Crystal & Symmetry & Theory & Cohesive energy [eV/atom] \\
\hline
Zr3C2I2 & P63mc & ML-DFT-r2SCAN & 6.03 \\
Hf3Ti3P2C4 & Fm-3m & ML-DFT-r2SCAN & 6.98 \\